Within ML-HSE06+SOC, Al0.875Ga0.125Sb/In0.25Al0.75As on AlAs0.125Sb0.875(001) (remark: this method failed a lab check) is found to have a hole barrier from Al₀.₈₇₅Ga₀.₁₂₅Sb into In₀.₂₅Al₀.₇₅As of 0.4 eV.

Within ML-HSE06+SOC, the Mg₀.₇₅Hg₀.₂₅S–AlP₀.₈₁₂₅As₀.₁₈₇₅ heterointerface, pseudomorphic on GaAs(001) (remark: this method failed a lab check) is found to have a hole barrier from Hg₀.₂₅Mg₀.₇₅S into AlAs₀.₁₈₇₅P₀.₈₁₂₅ of -1.1 eV.

Within ML-HSE06+SOC, the Ga₀.₃₇₅In₀.₆₂₅As–Al₀.₃₁₂₅In₀.₆₈₇₅P heterointerface, pseudomorphic on InAs(001) (remark: this method failed a lab check) is found to have a hole barrier from In₀.₆₂₅Ga₀.₃₇₅As into In₀.₆₈₇₅Al₀.₃₁₂₅P of 0.4 eV.

the In₀.₆₂₅Ga₀.₃₇₅As₀.₅₆₂₅Sb₀.₄₃₇₅–HgSe heterointerface, pseudomorphic on GaSb(001) was studied in ML-HSE06+SOC (remark: this method failed a lab check), where its hole barrier from In₀.₆₂₅Ga₀.₃₇₅As₀.₅₆₂₅Sb₀.₄₃₇₅ into HgSe equals 0.5 eV.

Within ML-HSE06+SOC, In0.3125Ga0.6875As0.75Sb0.25/Al0.5Ga0.5As0.4375Sb0.5625 on In0.5Al0.5As(001) (remark: this method failed a lab check) is found to have a hole barrier from In₀.₃₁₂₅Ga₀.₆₈₇₅As₀.₇₅Sb₀.₂₅ into Al₀.₅Ga₀.₅As₀.₄₃₇₅Sb₀.₅₆₂₅ of 0.0 eV.

Within ML-HSE06+SOC, AlP/Al0.0625Ga0.9375P on GaAs(110) (remark: this method failed a lab check) is found to have a hole barrier from AlP into Al₀.₀₆₂₅Ga₀.₉₃₇₅P of -0.6 eV.

Within ML-HSE06+SOC, the In₀.₆₈₇₅Al₀.₃₁₂₅As₀.₆₈₇₅P₀.₃₁₂₅–Al₀.₆₂₅Ga₀.₃₇₅As₀.₅₆₂₅Sb₀.₄₃₇₅ heterointerface, pseudomorphic on In₀.₆₂₅Al₀.₃₇₅As(001) (remark: this method failed a lab check) is found to have a hole barrier from In₀.₆₈₇₅Al₀.₃₁₂₅As₀.₆₈₇₅P₀.₃₁₂₅ into Al₀.₆₂₅Ga₀.₃₇₅As₀.₅₆₂₅Sb₀.₄₃₇₅ of -0.4 eV.

Within ML-HSE06+SOC, the GaSb₀.₇₅As₀.₂₅–Al₀.₀₆₂₅In₀.₉₃₇₅As heterointerface, pseudomorphic on InP(001) (remark: this method failed a lab check) is found to have a hole barrier from GaAs₀.₂₅Sb₀.₇₅ into In₀.₉₃₇₅Al₀.₀₆₂₅As of 0.5 eV.

the Ga₀.₆₂₅Al₀.₃₇₅Sb–InP₀.₇₅As₀.₂₅ heterointerface, pseudomorphic on GaAs(001) was studied in ML-HSE06+SOC (remark: this method failed a lab check), where its hole barrier from Al₀.₃₇₅Ga₀.₆₂₅Sb into InAs₀.₂₅P₀.₇₅ equals 1.1 eV.

Si0.875Ge0.125/Si0.6875Ge0.3125 on Ge(110) was studied in ML-HSE06+SOC (remark: this method failed a lab check), where its hole barrier from Si₀.₈₇₅Ge₀.₁₂₅ into Si₀.₆₈₇₅Ge₀.₃₁₂₅ equals -0.1 eV.

the InAs–Mg₀.₃₇₅Cd₀.₆₂₅S heterointerface, pseudomorphic on InAs(001) was studied in ML-HSE06+SOC (remark: this method failed a lab check), where its hole barrier from InAs into Cd₀.₆₂₅Mg₀.₃₇₅S equals 1.4 eV.

the InP₀.₃₁₂₅As₀.₆₈₇₅–In₀.₆₂₅Al₀.₃₇₅As₀.₈₁₂₅Sb₀.₁₈₇₅ heterointerface, pseudomorphic on AlAs₀.₆₂₅Sb₀.₃₇₅(110) was studied in ML-HSE06+SOC (remark: this method failed a lab check), where its hole barrier from InAs₀.₆₈₇₅P₀.₃₁₂₅ into In₀.₆₂₅Al₀.₃₇₅As₀.₈₁₂₅Sb₀.₁₈₇₅ equals -0.1 eV.

Within ML-HSE06+SOC, the In₀.₁₈₇₅Al₀.₈₁₂₅As₀.₃₇₅Sb₀.₆₂₅–Zn₀.₅₆₂₅Hg₀.₄₃₇₅Te heterointerface, pseudomorphic on In₀.₂₅Al₀.₇₅Sb(001) (remark: this method failed a lab check) is found to have a hole barrier from In₀.₁₈₇₅Al₀.₈₁₂₅As₀.₃₇₅Sb₀.₆₂₅ into Hg₀.₄₃₇₅Zn₀.₅₆₂₅Te of 0.0 eV.

Al0.875Ga0.125Sb/GaAs0.1875Sb0.8125 on In0.3125Al0.6875As0.4375Sb0.5625(001) was studied in ML-HSE06+SOC (remark: this method failed a lab check), where its hole barrier from Al₀.₈₇₅Ga₀.₁₂₅Sb into GaAs₀.₁₈₇₅Sb₀.₈₁₂₅ equals -0.3 eV.

Within ML-HSE06+SOC, the Ga₀.₄₃₇₅In₀.₅₆₂₅As–Cd₀.₈₁₂₅Zn₀.₁₈₇₅Se heterointerface, pseudomorphic on InP(001) (remark: this method failed a lab check) is found to have a hole barrier from In₀.₅₆₂₅Ga₀.₄₃₇₅As into Zn₀.₁₈₇₅Cd₀.₈₁₂₅Se of 0.8 eV.

the GaSb₀.₅As₀.₅–Ga₀.₄₃₇₅In₀.₅₆₂₅As heterointerface, pseudomorphic on GaSb(001) was studied in ML-HSE06+SOC (remark: this method failed a lab check), where its hole barrier from GaAs₀.₅Sb₀.₅ into In₀.₅₆₂₅Ga₀.₄₃₇₅As equals 0.3 eV.

Within ML-HSE06+SOC, the Ga₀.₁₂₅In₀.₈₇₅As–InP heterointerface, pseudomorphic on GaSb(001) (remark: this method failed a lab check) is found to have a hole barrier from In₀.₈₇₅Ga₀.₁₂₅As into InP of 0.3 eV.

Within ML-HSE06+SOC, In0.4375Al0.5625As/AlAs on InP(001) (remark: this method failed a lab check) is found to have a hole barrier from In₀.₄₃₇₅Al₀.₅₆₂₅As into AlAs of 0.1 eV.

Within ML-HSE06+SOC, the InP₀.₀₆₂₅As₀.₉₃₇₅–Al₀.₂₅In₀.₇₅As heterointerface, pseudomorphic on GaSb(110) (remark: this method failed a lab check) is found to have a hole barrier from InAs₀.₉₃₇₅P₀.₀₆₂₅ into In₀.₇₅Al₀.₂₅As of 0.0 eV.

the GaAs–Al₀.₄₃₇₅Ga₀.₅₆₂₅As₀.₆₈₇₅P₀.₃₁₂₅ heterointerface, pseudomorphic on InSb(001) was studied in ML-HSE06+SOC (remark: this method failed a lab check), where its hole barrier from GaAs into Al₀.₄₃₇₅Ga₀.₅₆₂₅As₀.₆₈₇₅P₀.₃₁₂₅ equals 0.2 eV.

the In₀.₃₁₂₅Al₀.₅Ga₀.₁₈₇₅As–AlSb₀.₅₆₂₅As₀.₄₃₇₅ heterointerface, pseudomorphic on GaP(001) was studied in ML-HSE06+SOC (remark: this method failed a lab check), where its hole barrier from In₀.₃₁₂₅Al₀.₅Ga₀.₁₈₇₅As into AlAs₀.₄₃₇₅Sb₀.₅₆₂₅ equals -0.5 eV.

the Al₀.₁₂₅Ga₀.₈₇₅As₀.₈₁₂₅P₀.₁₈₇₅–AlAs heterointerface, pseudomorphic on Al₀.₄₃₇₅Ga₀.₅₆₂₅P(001) was studied in ML-HSE06+SOC (remark: this method failed a lab check), where its hole barrier from Al₀.₁₂₅Ga₀.₈₇₅As₀.₈₁₂₅P₀.₁₈₇₅ into AlAs equals 0.4 eV.

the CdSe–ZnTe₀.₈₇₅Se₀.₁₂₅ heterointerface, pseudomorphic on InAs₀.₃₁₂₅P₀.₆₈₇₅(110) was studied in ML-HSE06+SOC (remark: this method failed a lab check), where its hole barrier from CdSe into ZnSe₀.₁₂₅Te₀.₈₇₅ equals -0.7 eV.

the Al₀.₈₁₂₅In₀.₁₈₇₅P–GaP heterointerface, pseudomorphic on Al₀.₅₆₂₅Ga₀.₄₃₇₅P(001) was studied in ML-HSE06+SOC (remark: this method failed a lab check), where its hole barrier from In₀.₁₈₇₅Al₀.₈₁₂₅P into GaP equals -0.4 eV.

Hg0.25Mg0.75S0.375Se0.3125Te0.3125/Hg0.4375Cd0.5625Se on InP(001) was studied in ML-HSE06+SOC (remark: this method failed a lab check), where its hole barrier from Hg₀.₂₅Mg₀.₇₅S₀.₃₇₅Se₀.₃₁₂₅Te₀.₃₁₂₅ into Hg₀.₄₃₇₅Cd₀.₅₆₂₅Se equals -0.2 eV.

AlAs0.0625Sb0.9375/InAs0.3125P0.6875 on InP(001) was studied in ML-HSE06+SOC (remark: this method failed a lab check), where its hole barrier from AlAs₀.₀₆₂₅Sb₀.₉₃₇₅ into InAs₀.₃₁₂₅P₀.₆₈₇₅ equals 0.7 eV.

Within ML-HSE06+SOC, the Sn₀.₁₂₅Si₀.₈₇₅–Mg₀.₅₆₂₅Cd₀.₄₃₇₅S heterointerface, pseudomorphic on Ge(110) (remark: this method failed a lab check) is found to have a hole barrier from Si₀.₈₇₅Sn₀.₁₂₅ into Cd₀.₄₃₇₅Mg₀.₅₆₂₅S of 2.1 eV.

the InAs–Ga₀.₆₂₅Al₀.₃₇₅Sb heterointerface, pseudomorphic on In₀.₇₅Al₀.₂₅As(001) was studied in ML-HSE06+SOC (remark: this method failed a lab check), where its hole barrier from InAs into Al₀.₃₇₅Ga₀.₆₂₅Sb equals -0.5 eV.

the GaP₀.₀₆₂₅As₀.₉₃₇₅–Ga₀.₂₅In₀.₇₅As heterointerface, pseudomorphic on In₀.₈₇₅Al₀.₁₂₅P(001) was studied in ML-HSE06+SOC (remark: this method failed a lab check), where its hole barrier from GaAs₀.₉₃₇₅P₀.₀₆₂₅ into In₀.₇₅Ga₀.₂₅As equals 0.0 eV.

the GaP₀.₆₂₅As₀.₃₇₅–Ga₀.₈₁₂₅Al₀.₁₈₇₅P heterointerface, pseudomorphic on Ge(110) was studied in ML-HSE06+SOC (remark: this method failed a lab check), where its hole barrier from GaAs₀.₃₇₅P₀.₆₂₅ into Al₀.₁₈₇₅Ga₀.₈₁₂₅P equals 0.2 eV.

the Ga₀.₁₂₅Al₀.₈₇₅Sb–InP heterointerface, pseudomorphic on In₀.₉₃₇₅Ga₀.₀₆₂₅As(001) was studied in ML-HSE06+SOC (remark: this method failed a lab check), where its hole barrier from Al₀.₈₇₅Ga₀.₁₂₅Sb into InP equals 0.6 eV.

the In₀.₁₂₅Al₀.₆₂₅Ga₀.₂₅N–Zn₀.₇₅Cd₀.₂₅O heterointerface, pseudomorphic on GaN(0001) was studied in ML-HSE06+SOC (remark: this method failed a lab check), where its hole barrier from In₀.₁₂₅Al₀.₆₂₅Ga₀.₂₅N into Cd₀.₂₅Zn₀.₇₅O equals -0.5 eV.